SrZnO₂(101)/Ba₂ZnSb₂(110) heterojunction by ML-r²SCAN+rVV10 with HSE06 band edges → ΔEv (SrZnO₂ relative to Ba₂ZnSb₂) -3.05 eV
KCo3Al6Si2 (P4mm), (100) surface by ML-LDA → surface energy γ 1.05 J m⁻²